Estimates for ideal, clean interfaces

Calculations on SrGa4(101)/Sn(101) with ML-predicted r2SCAN+rVV10 yield a work of separation of 1.2 J/m².
With ML-predicted r2SCAN+rVV10, we obtain for Gd2BiO2(001)/t-ZrO2(100) (remark: this method failed a lab check: work of separation) a work of separation of 2 J/m².
With ML-predicted r2SCAN+rVV10, we obtain for TiRe(100)/KLaS2(10-11) (remark: this method failed a lab check: work of separation) a work of separation of 1.6 J/m².
Calculations on P42/mnm TaO2(100) on Fm-3m YSe(100) with ML-predicted r2SCAN+rVV10 yield a work of separation of 1.2 J/m².
With ML-predicted r2SCAN+rVV10, we obtain for PrMg(100)/In(101) a work of separation of 2 J/m².
Calculations on P21/c Co2Al9(001) on I41md NbAs(101) with ML-predicted r2SCAN+rVV10 yield a work of separation of 2.9 J/m².
With ML-predicted r2SCAN+rVV10, we obtain for V2C(111)/Ag3Sn(001) a work of separation of 2.8 J/m².
Calculations on Zr3Al3C5(0001)/CdF2(111) with ML-predicted r2SCAN+rVV10 (remark: this method failed a lab check: work of separation) yield a work of separation of 2.8 J/m².